# A fitted model's guesses for materials that may not exist (not first-principles results)

When Co2SnAl2Si3O13 (P21/m) is calculated with ML-HSE06 hybrid DFT, the estimated band gap is 4.1 eV.
We ran ML-HSE06 hybrid DFT on trigonal CrFeInSe4 (P-3m1, #164) and found that its estimated band gap is 0.5 eV.
We ran ML-DD-r2SCANH with spin-orbit coupling on monoclinic Cl2H2O9Rb2 (Pm, #6) and found that its estimated band gap is 10.7 eV.
We ran ML-HSE06 hybrid DFT on tetragonal As8Mg7Na2Sn2 (P-4m2, #115) and found that its estimated band gap is 0.8 eV.